In0.25Ga0.75P/In0.4375Al0.5625As0.25P0.75 on GaP(001); ML-HSE06 + SOC (remark: this method failed a lab check); Ev(In₀.₂₅Ga₀.₇₅P) - Ev(In₀.₄₃₇₅Al₀.₅₆₂₅As₀.₂₅P₀.₇₅): 0.05 eV
Cu2ZrPb (P63/mmc), (11-20) surface; ML-RPBE; DFT (RPBE) adsorption energy for H*: -0.46 eV
lanthanum oxide nitrate (P6̄2m); ML-r²SCAN; bulk modulus B: 76 GPa
BeP2O6 (P-1), (101) surface; an ML model of the study of adsorption in HSE06+D4 (starting from r²SCAN's structures); H* adsorption energy ΔE_ads (hybrid DFT, HSE06+D4): 1.21 eV